Estimated by a model fitted to DFT

At the ML-HSE06 level, In on B's site next to N on As's site in cubic BAs (F-43m) (remark: shallow levels aren't counted) shows a (0/-) acceptor level above the valence band of 1.61 eV. According to ML-predicted HSE06, interstitial C next to interstitial Fe in monoclinic HfO2 (P21/c) has an E_bind (positive = bound) for (C_i–Fe_i)^{+} from C_i^{0} + Fe_i^{+} of 0.87 eV. According to estimated HSE06, a Cr–As defect pair (Cr_i–As_Al) in α-Al2O3 (R-3c) has an E_bind (positive = bound) for (As_Al–Cr_i)^{0} from As_Al^{0} + Cr_i^{0} of 1.51 eV. At the ML-predicted HSE06 level, As migration by the interstitial mechanism in CaF2 (Fm-3m) (fluorite-type, charge +3) shows a migration barrier of 1.88 eV.